Predictions of a model fitted to DFT for possibly hypothetical materials (not simulated directly)

AuCrSnS3 in Cmcm / ML-r²SCAN / static dielectric constant κ: 27